{"compound": "rhombohedral SnNb2NiO6", "space_group": "R3", "method": "ML-DFT (r2SCAN)", "largest squared electromechanical coupling coefficient for thickness vibration [%]": 11.69}
{"compound": "tetragonal RbYGeTe4", "space_group": "I-4", "method": "ML-r2SCAN+rVV10 and r2SCAN", "largest squared electromechanical coupling coefficient for thickness vibration [%]": 0.68}
{"compound": "orthorhombic Sc4Ba5Te4S7", "space_group": "Imm2", "method": "ML-r2SCAN+rVV10 and r2SCAN", "largest squared electromechanical coupling coefficient for thickness vibration [%]": 1.34}
{"compound": "monoclinic BTbO3", "space_group": "Cc", "method": "ML-DFT (r2SCAN)", "largest squared electromechanical coupling coefficient for thickness vibration [%]": 2.24}
{"compound": "tetragonal Pt4Zr2HfSb4", "space_group": "I-42m", "method": "ML-DFT (r2SCAN)", "largest squared electromechanical coupling coefficient for thickness vibration [%]": 0.00}
{"compound": "GaCr3TiTe8", "space_group": "R3m", "method": "ML-r2SCAN and PBEsol+U", "largest squared electromechanical coupling coefficient for thickness vibration [%]": 0.24}
{"compound": "triclinic Ca2B2Se5", "space_group": "P1", "method": "ML-r2SCAN+rVV10 and r2SCAN", "largest squared electromechanical coupling coefficient for thickness vibration [%]": 2.19}
{"compound": "hexagonal KZnCS3F", "space_group": "P-6c2", "method": "ML-DFT (r2SCAN)", "largest squared electromechanical coupling coefficient for thickness vibration [%]": 0.37}
{"compound": "tetragonal InO", "space_group": "P41212", "method": "ML-DFT (r2SCAN)", "largest squared electromechanical coupling coefficient for thickness vibration [%]": 0.00}
{"compound": "Ag2BiInS4", "space_group": "Pmn21", "method": "ML-r2SCAN+rVV10 and r2SCAN", "largest squared electromechanical coupling coefficient for thickness vibration [%]": 3.11}
{"compound": "triclinic Cr5Tl4Rb6S15", "space_group": "P1", "method": "ML-DFT (r2SCAN)", "largest squared electromechanical coupling coefficient for thickness vibration [%]": 2.15}
{"compound": "monoclinic Ga2Al2LuN5", "space_group": "C2", "method": "ML-DFT (r2SCAN)", "largest squared electromechanical coupling coefficient for thickness vibration [%]": 3.14}